Formula; Symmetry; Method; Im ε_inter at ħω = 0.75 eV
TiFePdPb; F-43m; ML-DFT (r2SCAN); 38.9
Sn4BiAuSe2; P2/m; ML-DFT (r2SCAN); 56
La3MgZn8; R3m; ML-DFT (r2SCAN); 84
Ba9MnPd12Rh3; Immm; ML-DFT (r2SCAN); 24.9
Ta13Tl21Mo3Pb7; C2/m; ML-DFT (r2SCAN); 51.1
LaVAl2; R-3m; ML-DFT (r2SCAN); 34.5
V4Si; I4/m; ML-DFT (r2SCAN); 62
Pd2Pt3; P63/mmc; ML-DFT (r2SCAN); 75
ZrTa3C4; Cmmm; ML-DFT (r2SCAN); 16.6
Zr6CoGa2; P-62m; ML-DFT (r2SCAN); 38.6
La2Fe3CoGa4; P3m1; ML-DFT (r2SCAN); 48.2
Nb10Al3Ga2As2N3; P63/mmc; ML-DFT (r2SCAN); 46.0
Ni7Sn4; P-6m2; ML-DFT (r2SCAN); 41.6
NbW12Ge3; P4/mmm; ML-DFT (r2SCAN); 48.7
Mo2P; I41/amd; ML-DFT (r2SCAN); 59
Au4MgTe; P2/m; ML-DFT (r2SCAN); 36.4